Q: What does ML-r²SCAN+rVV10 give for MnTh6Cl15 (Im-3m, no. 229)?
A: The formation energy is -2.2 eV/atom.

Q: What does ML-r2SCAN give for LiY4Ni12H3Pt6 (I4/mmm, no. 139)?
A: The bulk modulus is 162 GPa.

Task: estimate the ML-r2SCAN result for Ni4Pd4Ag (I4/mmm).
Answer: estimated band gap 0.0 eV

Task: estimate the ML-r²SCAN on a learned potential's paths result for Zn vacancy diffusion in zinc tin arsenide (I-42d, no. 122) (ion charge: 2, path: the easiest).
Answer: migration barrier 1.8 eV

Task: estimate the ML-r2SCAN result for Fe15In (Immm).
Answer: bulk modulus 165 GPa

Q: What does ML-r²SCAN+rVV10 with HSE06 band edges give for the rhombohedral AgInO2(01-12)/cubic InSb(100) heterojunction, lattice match 2?
A: The valence offset (film less substrate) is -1.7 eV.

Task: estimate the ML-HSE06 result for TeS2 (P-3).
Answer: estimated band gap 1.4 eV

Q: What does ML-r²SCAN+rVV10 give for Cs2ZrI4Br2 (I4/mmm, no. 139)?
A: The formation energy is -1.6 eV/atom.

Q: What does ML-HSE06 with spin–orbit coupling give for the ZnTe–Cd0.9375Hg0.0625Se heterointerface (substrate: GaSb(110)) (remark: this method failed a lab check)?
A: The hole barrier from the first layer into the second is 0.7 eV.

Task: estimate the ML-r2SCAN result for AlSc deposited on a-Al2O3, with 7 interfacial O atoms per nm² (remark: a learned potential made the glass; this method failed a lab check).
Answer: effective work function 3.3 eV

Task: estimate the ML-r2SCAN result for Ti3Zn6Ni5Ag (R3m).
Answer: plasma frequency 2.9 eV

Task: estimate the ML-r2SCAN result for a neutral Va_Ti center in TiV11B8C4 (Cmmm, no. 65) (titanium chemical potential at its upper limit).
Answer: formation energy 4.5 eV

Q: What does ML-r²SCAN with HSE06 band edges give for Li on Zn's site in BaLa2ZnS5 (I4/mcm) (in the growth that favours it most) (remark: further charges may be stable)?
A: The formation energy with Fermi level in mid gap is -0.1 eV.

Q: What does an ML model of a dielectric-dependent hybrid with spin–orbit coupling give for the Ca0.5Ba0.5SnO3–NaTaO3 heterointerface (substrate: SrHfO3(001)) (remark: this method failed a lab check)?
A: The hole barrier from the first layer into the second is -0.6 eV.

Task: estimate the ML-r²SCAN+rVV10 with HSE06 band edges result for the cubic AgCl(110)/tetragonal SnO2(110) heterojunction, lattice match 3.
Answer: valence offset (film less substrate) 1.8 eV

Q: What does ML-r²SCAN+rVV10 give for amorphous Si71B15Zn14 oxide (remark: a learned potential made the glass)?
A: The density is 2.5 g/cm³.

Task: estimate the ML-r2SCAN result for Rh and Sn on each other's sites in Rh2PdSn4 (C2/m) (charge: 0).
Answer: energy to exchange two nearby atoms 2.3 eV

Task: estimate the ML-r2SCAN result for Cu3Au12In (P4/mmm, no. 123).
Answer: estimated band gap 0.0 eV

Task: estimate the ML-r²SCAN with HSE06 band edges result for a Li_Mo center in Li4Mo5O17 (P-1, no. 2) (under the most favorable growth conditions for the defect) (remark: further charges may be stable).
Answer: formation energy with Fermi level in mid gap 4.7 eV

Q: What does an ML model of a dielectric-dependent hybrid with spin–orbit coupling give for the β-In0.5Al0.5GaO3–β-AlGa0.75In0.25O3 heterointerface (substrate: β-Al0.75Ga1.25O3(−201)) (remark: this method failed a lab check)?
A: The hole barrier from the first layer into the second is 0.5 eV.

Q: What does ML-r2SCAN give for Na3Sr2SbO6 (Fddd, no. 70)?
A: The shear modulus is 45 GPa.

Q: What does ML-r2SCAN give for SrCuSi2 (Cmcm)?
A: The phonon-limited resistivity at 300 K is 21 μΩ cm.

Task: estimate the ML-r²SCAN+rVV10 with HSE06 band edges result for monolayer BiOBr on Sb(01-12) (remark: this method failed a lab check).
Answer: electron barrier -0.3 eV

Task: estimate the ML-r²SCAN+rVV10 with HSE06 band edges result for a fcc Au(111)/orthorhombic Ba5Sb4(001) Schottky contact (remark: this method failed a lab check).
Answer: electron barrier 0.5 eV

Q: What does ML-HSE06 give for a Nb_Zr center in Ba6SrZr(BO3)6 (R-3, no. 148) (remark: further charges may be stable)?
A: The transition level above valence band (0/-1) is 4.1 eV.

Task: estimate the ML-r²SCAN+rVV10 with HSE06 band edges result for the cubic MgTe2(110)/cubic Si(100) heterojunction.
Answer: valence offset (film less substrate) -0.4 eV

Task: estimate the ML-r²SCAN+rVV10 with HSE06 band edges result for a Vac_Mg center in magnesium ditelluride (Pa-3, no. 205) (remark: further charges may be stable).
Answer: transition level above valence band (0/-1) 0.3 eV

Q: What does ML-HSE06 give for GdTa2Zn2O8 (P1)?
A: The estimated band gap is 2.0 eV.

Q: What does ML-r2SCAN give for Hf and Ti on each other's sites in HfTiN2 (I41/amd) (charge: 0)?
A: The energy to exchange two nearby atoms is -0.1 eV.

Task: estimate the ML-r2SCAN result for crystalline NbSrN2 deposited on a-Al2O3, with 7 interfacial O atoms per nm² (remark: a learned potential made the glass).
Answer: unrelaxed work of separation 3.0 J/m²

Task: estimate the ML-HSE06 with spin–orbit coupling result for Si0.90625Ge0.09375/Si0.5Ge0.5 on Si(001) (remark: this method failed a lab check).
Answer: electron barrier from the first layer into the second 0.1 eV

Q: What does ML-r²SCAN+rVV10 give for a film of trigonal BaMg2Bi2(0001) on orthorhombic Ca2SiO4(010) (remark: this method failed a lab check)?
A: The work of separation is 1.1 J/m².